Surrogate-model predictions (not first-principles results)

Calculations on Ce4H4Cl4O8 (P-1, triclinic) with ML-r²SCAN+rVV10 yield an estimated smallest direct gap of 1.6 eV.

Calculations on C7H10BrO5Pa (P-1, triclinic) with ML-r²SCAN+rVV10 yield an estimated smallest direct gap of 2.8 eV.

With ML-DFT-r2SCAN, we obtain for Sr3Ta6Ti4O26 (P-62m, hexagonal) an estimated smallest direct gap of 3.1 eV.

With ML-DFT-HSE06, we obtain for Bi2Si3O9 (P6_3/m, hexagonal) an estimated smallest direct gap of 5.2 eV.